The numbers that follow are not calculations or measurements: all are machine-learned estimates of what the specified method would give. Some random noise has been added.

The surrogate r2SCAN data give the segregation energy (negative when the best interface site is more stable than a site inside the semiconductor) for one Cu atom in an interstitial position placed at the YRh5 (relaxed from COD 1523668)-on-Si(110) interface (remark: an idealized interface) as about -1.0 eV.
Our surrogate HSE06 estimate of the association energy (energy released on pairing, with all species neutral) for one H atom in an interstitial position and the As-on-Se substitution in adjacent positions in the WSe2 (P63/mmc) lattice is about 1.59 eV.
In surrogate HSE06, the pairing energy (isolated neutral defects minus neutral pair, positive if bound) associated with the Zn_i defect immediately neighbouring an interstitial Ta atom in Ge (Fd-3m) is 1.2 eV.
Next is substitutional N in the interfacial region of Ru2Si/SiGe(110) (remark: an idealized interface), where surrogate r2SCAN puts the segregation energy per atom (most stable interface position minus a position inside the semiconductor) at -0.39 eV.
The surrogate r2SCAN data give the interface segregation energy for the TaGe2/Si(110) interface with one Mo atom in an interstitial position (remark: an idealized interface) as about -2.6 eV.
The surrogate HSE06 value of the pair binding energy (energy of the isolated neutral defects minus that of the neutral pair) for the Ru_i defect as a nearest neighbour of Mn at an interstitial site in Ge is about 1.6 eV.
The interface segregation energy (lowest-energy interface site minus semiconductor bulk site) for Sb occupying one Si site at the buried interface of amorphous Al0.6Ti0.4O1.7-covered Si(001) (remark: an idealized interface; a learned potential made the glass), according to surrogate r2SCAN, is -0.53 eV.
The surrogate HSE06 prediction for the binding energy (separated minus paired, all defects neutral) of the nearest-neighbour pair of interstitial Ag and one N atom in place of a host O atom in La2O3 is 3.65 eV.
Based on surrogate r2SCAN, the work of adhesion (energy per area to part the interface into relaxed surfaces, leaving the impurity where the energy is lower) for the Cr(110)/fluorite-type CaF2(111) interface with 3.9 atoms/nm² of P (remark: not checked against measurements) is estimated at 0.09 J/m².
Based on surrogate HSE06, the neutral-state binding energy for Fe at an interstitial site and Y occupying one Ge site on neighbouring sites in SiGe, ordered as zinc blende (the real alloy is random) is estimated at about 2.1 eV.
The surrogate HSE06 data give the pair dissociation energy (energy needed to split the neutral pair into isolated neutral defects) for a pair of adjacent defects in SiC (F-43m) comprising H occupying one C site and an interstitial Mn atom as 4.10 eV.
Based on surrogate HSE06, the binding energy (energy released when two neutral defects form a neutral pair) for F at an interstitial site with Mg at a site normally held by Si as its nearest neighbour in silicon is estimated at 1.9 eV.
